Surrogate-model predictions

## D03 triiron aluminide (111) on top of hexagonal manganese telluride (0001)
ML-predicted r²SCAN+rVV10 results
remark: this method failed a lab check: work of separation
work of separation: 1.63 J/m²